Neural-network predictions for possibly hypothetical materials (not first-principles results).

ML-r²SCAN gives ZnZrO₃ (zinc zirconate) (#161) a C11 of 311 GPa.

ML-r²SCAN gives Ca8La10ZnGa4 (P4/mmm) a C11 of 53 GPa.

ML-r²SCAN+U predicts that Na5Co2NiO7 (R3) has a C11 of 181 GPa.

ML-r²SCAN gives ScCuNiSn₆Pt₄ (#6) a C11 of 167 GPa.

ML-r²SCAN+rVV10 predicts that TiSe (titanium monoselenide) (#166) has a C11 of 138 GPa.

ML-r²SCAN predicts that Ca₂Co₂P₂As (#12) has a C11 of 160 GPa.

ML-r²SCAN predicts that V₁₁Mn₈Al₅ (#12) has a C11 of 217 GPa.

ML-r²SCAN gives Sr₂ScZn₃ (#65) a C11 of 69 GPa.

ML-r²SCAN+rVV10 gives TlCr5Te8 (C2/m) a C11 of 68 GPa.

ML-r²SCAN predicts that CsVF₆ (cesium hexafluorovanadate(V)) (#43) has a C11 of 25 GPa.

ML-r²SCAN+rVV10 predicts that Bi₄KTe₇ (#164) has a C11 of 53 GPa.

ML-r²SCAN predicts that Pb₂NiO₃ (#71) has a C11 of 115 GPa.

ML-r²SCAN gives MgMn4V4 (P2/m) a C11 of 163 GPa.

ML-r²SCAN predicts that Y₂MgIr₄Sn₃ (#115) has a C11 of 152 GPa.

ML-r²SCAN+rVV10 gives Rb₃VO₄ (rubidium orthovanadate) (#62) a C11 of 55 GPa.

ML-r²SCAN gives AlTiO₆ (#66) a C11 of 227 GPa.

ML-r²SCAN+U predicts that CrGaF₅ (#2) has a C11 of 90 GPa.

ML-r²SCAN gives Ti₄C₂SbAs (#187) a C11 of 236 GPa.

ML-r²SCAN+U+rVV10 predicts that SrCu3O10 (P-1) has a C11 of 111 GPa.

ML-r²SCAN gives Ba₄RuO₆ (#167) a C11 of 141 GPa.

ML-r²SCAN gives Zr₅Pb₃Sb (#193) a C11 of 202 GPa.

ML-r²SCAN+U predicts that InPt2TiF11 (C2/m) has a C11 of 78 GPa.

ML-r²SCAN gives Ca₃Nb₄O₁₂Cl₂ (#15) a C11 of 172 GPa.

ML-r²SCAN+rVV10 gives Mg₃FeO (#221) a C11 of 148 GPa.

ML-r²SCAN predicts that Zr₆CaGa₂ (#189) has a C11 of 145 GPa.

ML-r²SCAN+rVV10 and r²SCAN predicts that ordered YAgTe₁.₅Se₀.₅ (#8) has a C11 of 83 GPa.

ML-r²SCAN gives Bi₂PtZn₂ (#12) a C11 of 96 GPa.

ML-r²SCAN gives Mn₅Zn (#65) a C11 of 129 GPa.

ML-r²SCAN gives Ca2AuPd3Sn4 (P-4m2) a C11 of 106 GPa.

ML-r²SCAN predicts that TaCoMo₆ (#123) has a C11 of 440 GPa.

ML-r²SCAN+rVV10 predicts that SrYMnS₄ (#11) has a C11 of 83 GPa.

ML-r²SCAN+rVV10 and r²SCAN gives Cs₂Cd₂SiSnTeAs₁₀ (#82) a C11 of 47 GPa.